Machine-learning estimates, not calculations

formula  space group  system  method  result
zinc-blende BN  -  B_i defect paired with one Ba atom in place of a host B atom at nearest-neighbour distance  ML-predicted HSE06  charge-neutral pair binding energy 4.91 eV
diamond-cubic Ge  Fd-3m  vacancy of Ge next to interstitial Na  surrogate HSE06  binding energy (positive if they attract) (v_Ge(-2) + Na_i(+1) → v_Ge–Na_i(-1)) 0.97 eV
zinc-blende ZnS  -  B on Zn's site next to a vacancy of Zn  ML-HSE06  binding energy (positive if they attract) (between neutral defects) 3.13 eV
wurtzite ZnO  -  Co interstitial beside Ti substituting for Zn  estimated HSE06  binding energy, neutral complex from neutral partners -0.11 eV
diamond cubic Si  Fd-3m  interstitial N with the Li_Si substitutional defect as its nearest neighbour  surrogate HSE06  binding energy of the complex formed via Li_Si(-1) + N_i(0) → Li_Si–N_i(-1) 1.72 eV
cubic CaF2  -  Sc on Ca's site next to Zn on Ca's site  surrogate HSE06  fixed-charge binding energy (q = -2) 0.52 eV
SiGe, ordered as zinc blende (the real alloy is random)  -  complex of the Si monovacancy and the Na_Si substitutional defect at nearest-neighbour separation  ML-HSE06  pair binding energy for a Fermi level at the conduction band's bottom 0.13 eV
bixbyite In2O3  -  Ga_In-V_O pair  surrogate HSE06  binding energy in the neutral charge state 0.41 eV
beta-Ga2O3  C2/m  complex of As at a site normally held by Ga and a single S atom replacing O at nearest-neighbour separation  ML-HSE06  binding energy (positive if they attract) (As_Ga(+2) + S_O(+2) → As_Ga–S_O(+4)) -1.1 eV
2H-MoS2  -  Cl_S-Hf_Mo pair  ML-estimated HSE06  complex binding energy with E_F at mid-gap 1.37 eV
alpha-quartz SiO2  -  F interstitial and interstitial Li side by side  estimated HSE06  fixed-charge binding energy for F_i(-1) + Li_i(+1) → F_i–Li_i(0) 1.49 eV
wurtzite AlN  P63mc  Cr_i-N_i pair  ML-HSE06  binding energy (attraction positive) for Cr_i(+1) + N_i(0) → Cr_i–N_i(+1) 2.1 eV
HfO2  Pca21  Mo on Hf's site next to Sc on Hf's site  ML-HSE06  binding energy (positive if they attract) (Mo_Hf(0) + Sc_Hf(-1) → Mo_Hf–Sc_Hf(-1)) 0.04 eV
wurtzite GaN  -  C on N's site next to Lu on Ga's site  estimated HSE06  fixed-charge binding energy (q = -1) -0.42 eV
monoclinic ZrO2  -  first-neighbour pair formed by substitutional P on the Zr site and a single K atom replacing Zr  surrogate HSE06  binding energy for E_F pinned at the host's own trapped hole's level 1.1 eV
bixbyite Y2O3  -  I replacing an O atom next to Sc substituting for Y  ML-predicted HSE06  binding energy for all-neutral constituents 0.8 eV
diamond (C)  -  N_C-Na_i complex  ML-estimated HSE06  binding energy at E_F = the valence band's top -1.13 eV
α-Al2O3  -  nearest-neighbor pair of Sn on the Al site and C on the Al site  ML-predicted HSE06  E_B (neutral) 2.26 eV
hafnon, HfSiO4  -  interstitial Ni and a single C interstitial side by side  estimated HSE06  energy released by the reaction C_i(+4) + Ni_i(+1) → C_i–Ni_i(+5) -1.33 eV
4H-SiC  -  nearest-neighbour configuration of Lu occupying one Si site and substitutional Sc on the Si site  surrogate HSE06  defect-pair binding energy for Lu_Si(0) + Sc_Si(-1) → Lu_Si–Sc_Si(-1) 0.03 eV
α-quartz GeO2  P3121  P_Ge-Ti_Ge pair  ML-estimated HSE06  reaction energy gain for P_Ge(+1) + Ti_Ge(0) → P_Ge–Ti_Ge(+1) 0.27 eV
InGaZnO4  P2/m  Zn_Ga-N_i complex, an ordered alloy  surrogate HSE06  stabilization energy of the pair in Zn_Ga(-1) + N_i(+2) → Zn_Ga–N_i(+1) 1.33 eV
β-Si3N4  -  Mn_i interstitial beside a S_N substitution  ML-HSE06  binding energy (positive if they attract) (S_N(-1) + Mn_i(0) → S_N–Mn_i(-1)) 1.11 eV
anatase titanium dioxide  I41/amd  La substitutional on Ti next to the vanadium interstitial  estimated HSE06  complex binding energy for (La_{Ti}-vanadium_{i})³⁺ from La_{Ti}⁰ + vanadium_{i}³⁺ (positive means attraction) 0.15 eV
ceria (CeO2)  Fm-3m  nearest-neighbor pair of a V_O vacancy and a vacant Ce site  surrogate HSE06  binding energy for v_Ce(-4) + v_O(+2) → v_Ce–v_O(-2) 2.07 eV
antiferrodistortive SrTiO3  -  As atom occupying a Ti site paired with Be in place of one Sr atom  ML-HSE06  complex binding energy with E_F at the conduction band's bottom 0.23 eV
zinc-blende GaSb  F-43m  one Al atom in place of a host Ga atom next to the Cd-on-Ga substitution  ML-HSE06  binding energy, neutral complex from neutral partners 0 eV
CuAu-type InGaAs2  -  substitutional Ca on the In site with Ta occupying one In site as its nearest neighbour, an ordered alloy  ML-estimated HSE06  neutral binding energy 0.92 eV
zinc-blende InP  F-43m  interstitial Fe next to interstitial vanadium (V, which isn't a vacancy)  ML-HSE06  binding energy for EF at the CBM (energy released on pairing) 0.57 eV
zinc-blende GaAs  -  substitutional Se on the As sublattice next to a vacant Ga site  estimated HSE06  binding energy (attraction positive) for Se_As(+1) + v_Ga(-2) → Se_As–v_Ga(-1) 1.17 eV
zinc-blende CdTe  -  S-on-Te substitution directly beside an extra H atom between lattice sites  ML-HSE06  pair binding energy at total charge -1 0.42 eV
hexagonal La2O3  -  complex of a Sr_La substitution and Ti replacing a La atom  ML-predicted HSE06  association energy for Sr_La(-1) + Ti_La(0) → Sr_La–Ti_La(-1) 0.15 eV